# Values estimated by a neural network for materials that may not exist

UFeSr$_2$O$_6$ (Fm$\bar{3}$m, No. 225) by ML-r2SCAN+U -> widest gap in the phonon density of states 106 cm-1
Mg2NbBiWO9 (P1) by ML-r2SCAN -> widest gap in the phonon density of states 43 cm-1
NbCrSr$_4$O$_8$ (Cmmm, No. 65) by ML-r2SCAN+U -> widest gap in the phonon density of states 45 cm-1
YCaO$_2$Cl (C2/m, No. 12) by ML-r2SCAN+U -> widest gap in the phonon density of states 7 cm-1